Output of a DFT surrogate for real and hypothetical materials

ML-r2SCAN meta-GGA predicts that a neutral O vacancy in BiGe2O6 [Pnma] (O-rich) has an E$_f$ of 0.63 eV.
ML-r2SCAN meta-GGA gives neutral $\mathrm{V_{O}}$ in Ti$_2$WO$_7$ [#1] (oxygen chemical potential at its upper limit) an E$_f$ of 3.87 eV.
ML-HSE06 hybrid DFT predicts that neutral $\mathrm{V_{Se}}$ in ZnCd$_4$Se$_5$ [#82] (selenium chemical potential at its upper limit) has an E$_f$ of 2.93 eV.
ML-r2SCAN meta-GGA predicts that a neutral O vacancy in Li2RuO3 [C2/m] (O-rich) has an E$_f$ of 3.72 eV.
ML-r²SCAN+rVV10 gives neutral $\mathrm{V_{Li}}$ in BaErLiTe$_3$ [#63] (lithium chemical potential at its upper limit) an E$_f$ of 2.31 eV.
ML-r²SCAN+U gives neutral $\mathrm{V_{Ba}}$ in Ba$_3$NiO$_4$ [#148] (barium chemical potential at its upper limit) an E$_f$ of 6.42 eV.
ML-r2SCAN meta-GGA predicts that a neutral O vacancy in OGa [P213] (O-rich) has an E$_f$ of 4.26 eV.
ML-r2SCAN meta-GGA gives neutral $\mathrm{V_{Zr}}$ in Zr$_3$Sn$_2$Ge$_5$O$_{20}$ [#6] (zirconium chemical potential at its upper limit) an E$_f$ of 16.49 eV.
ML-r2SCAN meta-GGA predicts that neutral $\mathrm{V_{Ti}}$ in Ti$_6$ON [#155] (titanium chemical potential at its upper limit) has an E$_f$ of 3.03 eV.
ML-r2SCAN meta-GGA gives neutral $\mathrm{V_{O}}$ in Ac$_3$TaO$_7$ [#63] (oxygen chemical potential at its upper limit) an E$_f$ of 6.58 eV.
ML-DFT-LDA predicts that neutral $\mathrm{V_{Pd}}$ in Pd$_6$Ag$_5$Zn [#71] (palladium chemical potential at its upper limit) has an E$_f$ of 1.08 eV.
ML-r²SCAN+U gives neutral $\mathrm{V_{O}}$ in TeAl$_2$O$_4$ [#227] (oxygen chemical potential at its upper limit) an E$_f$ of 4.32 eV.
ML-r2SCAN meta-GGA gives neutral $\mathrm{Va_{Hf}}$ in HfV$_2$O$_7$ [#148] (hafnium chemical potential at its upper limit) an E$_f$ of 15.58 eV.
ML-r2SCAN meta-GGA predicts that neutral $\mathrm{V_{N}}$ in Sr$_2$Cr$_2$N$_5$ [#12] (nitrogen chemical potential at its upper limit) has an E$_f$ of 1.04 eV.
ML-HSE06 hybrid DFT gives neutral $\mathrm{V_{O}}$ in K$_2$Mo$_3$O$_{10}$ [#5] (oxygen chemical potential at its upper limit) an E$_f$ of 3.18 eV.
ML-r2SCAN meta-GGA gives neutral $\mathrm{V_{Ni}}$ in LaNi$_2$Si$_2$ [#139] (nickel chemical potential at its upper limit) an E$_f$ of 1.47 eV.
ML-r²SCAN+rVV10 predicts that neutral $\mathrm{V_{Ba}}$ in BaCuSb$_2$ [#63] (barium chemical potential at its upper limit) has an E$_f$ of 4.13 eV.
ML-r2SCAN meta-GGA predicts that a neutral Te vacancy in CoTi3Te6 [I4/mmm] (Te-rich) has an E$_f$ of 2.19 eV.
ML-r2SCAN meta-GGA gives neutral $\mathrm{V_{C}}$ in ZrFe$_2$CP [#63] (carbon chemical potential at its upper limit) an E$_f$ of 1.16 eV.
ML-r2SCAN meta-GGA gives a neutral O vacancy in AuAl3O6 [R-3] (O-rich) an E$_f$ of 2.97 eV.
ML-r²SCAN+rVV10 predicts that neutral $\mathrm{V_{As}}$ in K$_{14}$Ta$_2$Te$_9$As$_{11}$ [#2] (arsenic chemical potential at its upper limit) has an E$_f$ of 0.80 eV.
ML-r2SCAN meta-GGA predicts that a neutral N vacancy in Eu2Nb7N11 [C2/m] (N-rich) has an E$_f$ of 1.83 eV.
ML-r2SCAN meta-GGA gives neutral $\mathrm{V_{Au}}$ in Mg$_2$NiAuN [#123] (gold chemical potential at its upper limit) an E$_f$ of 1.31 eV.
ML-r2SCAN meta-GGA predicts that a neutral Mg vacancy in BaMg2Ge [P4/nmm] (Mg-rich) has an E$_f$ of 0.62 eV.